{"formula": "Hg₀.₀₆₂₅Zn₀.₁₂₅Cd₀.₈₁₂₅S₀.₅Se₀.₁₈₇₅Te₀.₃₁₂₅/In₀.₆₂₅Ga₀.₃₇₅As₀.₁₂₅P₀.₈₇₅ heterostructure (substrate: Zn₀.₄₃₇₅Cd₀.₅₆₂₅Se(001))", "xc": "ML-HSE06 with spin–orbit coupling", "remark": "this method failed a lab check", "valence band step from the second layer to the first layer [eV]": -0.15}
{"formula": "GeNHCl", "sg": "P3m1, No. 156", "xc": "ML-DFT (r2SCAN)", "E_f [eV atom⁻¹]": -0.53}
{"formula": "BiAlO3", "sg": "Cm", "xc": "ML-DFT (r2SCAN)", "remark": "without LO-TO splitting", "top zone-centre optical mode [cm^-1]": 731}
{"formula": "PbTi₀.₇₅Hf₀.₂₅O₃/Sr₀.₅Ca₀.₅Zr₀.₅Ti₀.₅O₃ heterostructure (substrate: NdScO₃(001))", "xc": "an ML model of a dielectric-dependent hybrid with spin–orbit coupling", "remark": "this method failed a lab check", "valence band step from the second layer to the first layer [eV]": 1.25}
{"formula": "RuAl(110)/ZnO(112̄0) stack", "xc": "ML-r²SCAN+rVV10 with HSE06 band edges", "Schottky barrier height for electrons [eV]": -0.04}
{"formula": "Cd₀.₅₆₂₅Zn₀.₄₃₇₅Se/InP₀.₇₅As₀.₂₅ heterostructure (substrate: GaAs(001))", "xc": "ML-HSE06 with spin–orbit coupling", "remark": "this method failed a lab check", "valence band step from the second layer to the first layer [eV]": -0.57}
{"formula": "Y2Ni2O5", "sg": "Pna21", "case": "O migration by the vacancy mechanism, charge: -2, path: the easiest", "xc": "ML-HSE06 on a learned potential's paths", "migration energy barrier [eV]": 0.72}
{"formula": "ordered Hf₀.₅Ti₀.₅Al₃(001) surface", "sg": "P4/mmm, No. 123", "xc": "ML-DFT (r2SCAN)", "surface energy per unit area [J m⁻²]": 1.85}
{"formula": "a-Ga₉Ge₇As₂₀S₆₄", "xc": "ML-r²SCAN+D3", "remark": "a learned potential made the glass", "ΔEf [eV atom⁻¹]": -0.22}
{"formula": "P4/nmm ZrS(001) on I4/mmm Ca4Sb2O(001)", "xc": "ML-r²SCAN+rVV10 with HSE06 band edges", "remark": "this method failed a lab check", "Schottky barrier height for electrons [eV]": 0.65}
{"formula": "Cr", "sg": "Im-3m", "case": "dilute Cu solute", "xc": "ML-DFT (r2SCAN)", "solution energy E_sol (elemental solute reference) [eV]": 0.90}
{"formula": "ML GaSe in contact with PtTe", "xc": "ML-r²SCAN+rVV10", "unrelaxed work of separation W_sep [J m⁻²]": 0.28}
{"formula": "Ba₂Ag₃Zn₂", "sg": "Cmcm, No. 63", "case": "neutral Ba-site vacancy (V(Ba)), in the barium-rich limit", "xc": "ML-DFT (r2SCAN)", "E_f [eV]": 2.03}
{"formula": "CNAS (Ca₃Al₃NbSi₂O₁₄)", "case": "substitutional Cr impurity at the Nb site (Cr(Nb))", "xc": "ML-r²SCAN with HSE06 band edges", "remark": "further charges may be stable", "charge-state transition level (-1/0) referenced to the VBM [eV]": 2.43}
{"formula": "amorphous 41.7GeO₂·37.5SiO₂·16.7TiO₂·4.2Nb₂O₅", "xc": "ML-r²SCAN+rVV10", "remark": "a learned potential made the glass", "density ρ [g cm⁻³]": 3.12}
{"formula": "PO₂(OH)", "sg": "P1̄, No. 2", "xc": "ML-hybrid DFT (HSE06)", "estimated energy gap [eV]": 7.98}
{"formula": "VTaNi₄Fe₂", "sg": "R3̄m, No. 166", "xc": "ML-DFT (r2SCAN)", "incompressibility [GPa]": 201}
{"formula": "Ti₂AlN(0001)/Ca₃WO₆(001) contact, lattice match 2", "xc": "ML-r²SCAN+rVV10 with HSE06 band edges", "remark": "this method failed a lab check", "Schottky barrier height for electrons [eV]": 0.38}
{"formula": "AlInSb2", "sg": "R3m", "case": "dysprosium on the indium site, under the most favorable growth conditions for the defect", "xc": "ML-r²SCAN+rVV10 with HSE06 band edges", "remark": "further charges may be stable", "defect formation enthalpy with the Fermi energy at midgap [eV]": 1.99}
{"formula": "MnAl₄C₄(101̄) surface", "sg": "P2₁/m, No. 11", "xc": "ML-DFT (PBEsol)", "electron work function [eV]": 4.13}
{"formula": "CsKCeBr6", "sg": "P-31c", "xc": "ML-hybrid DFT (HSE06)", "estimated energy gap [eV]": 2.73}
{"formula": "Gd₂NiZrO₆", "sg": "R3, No. 146", "xc": "ML-hybrid DFT (HSE06)", "remark": "without LO-TO splitting", "top zone-centre optical mode [cm^-1]": 674}
{"formula": "LaNi₄In₆", "sg": "P6̄m2, No. 187", "xc": "ML-DFT (r2SCAN)", "E_f [eV atom⁻¹]": -0.29}
{"formula": "FeGe/AlN(0001) interface", "xc": "ML-r²SCAN with HSE06 band edges", "remark": "this method failed a lab check", "Schottky barrier height for electrons [eV]": 2.18}
{"formula": "Au₂CuIn(110) surface", "sg": "Fm3̄m, No. 225", "xc": "an ML model of the study of adsorption in HSE06+D4 (starting from r²SCAN's structures)", "adsorption energy E_ads of HCOO calculated using HSE06 with the D4 dispersion correction [eV]": -1.20}
{"formula": "NiZn₄CrS₈", "sg": "R3m, No. 160", "case": "Zn/Cr site exchange, charge: 0", "xc": "ML-DFT (r2SCAN)", "formation energy of a close antisite pair [eV]": 0.34}
{"formula": "Ca6Ti5VC12", "sg": "Pmm2", "xc": "ML-DFT (r2SCAN)", "E_f [eV atom⁻¹]": -0.38}
{"formula": "In(101)/CaMoO₄(001) contact", "xc": "ML-r²SCAN+rVV10 with HSE06 band edges", "remark": "this method failed a lab check", "Schottky barrier height for electrons [eV]": 0.42}
{"formula": "Zn₂GeO₃", "sg": "I4, No. 79", "xc": "ML-DFT (r2SCAN)", "incompressibility [GPa]": 58}
{"formula": "DyMo₁₆O₄₄", "sg": "R3̄, No. 148", "xc": "ML-DFT (r2SCAN)", "remark": "4f levels left out", "estimated energy gap [eV]": 0.00}
{"formula": "Ga3Mo2Ru3W", "sg": "Pmm2", "xc": "ML-DFT (r2SCAN)", "estimated energy gap [eV]": 0.00}
{"formula": "Nb", "sg": "Im-3m", "case": "dilute Ge solute", "xc": "ML-DFT (r2SCAN)", "solution energy E_sol (elemental solute reference) [eV]": -1.02}